Neural-network predictions for known or invented materials

| Compound | Symmetry | Functional | Elastic tensor component C13 [GPa] |
|---|---|---|---|
| CaPd3 | P63/mmc | ML-DFT (r2SCAN) | 78 |
| triclinic CuSO4 | P-1, triclinic | ML-DFT (r2SCAN) | 27 |
| monoclinic Zn2GaPO6 | C2/c, monoclinic | ML-DFT (r2SCAN) | 116 |
| hexagonal Ra5V3S12Cl | P63/m, hexagonal | ML-DFT (r2SCAN) | 21 |
| orthorhombic Zr3InN | Cmcm, orthorhombic | ML-DFT (r2SCAN) | 89 |
| tetragonal BeSnBi2 | I-42d, tetragonal | ML-DFT (r2SCAN) | 32 |
| monoclinic Ac4PdTe2Se | P2/m, monoclinic | ML-r2SCAN+rVV10 | 44 |
| tetragonal RhZr2N2 | I4/mmm, tetragonal | ML-DFT (r2SCAN) | 133 |
| monoclinic Sc6C3N2 | C2/m, monoclinic | ML-DFT (r2SCAN) | 70 |
| Sr2Mg6Pd3 | P63/mmc | ML-DFT (r2SCAN) | 34 |
| ScInSn | I41/amd | ML-DFT (r2SCAN) | 44 |
| orthorhombic LaTaC | Pmmn, orthorhombic | ML-DFT (r2SCAN) | 35 |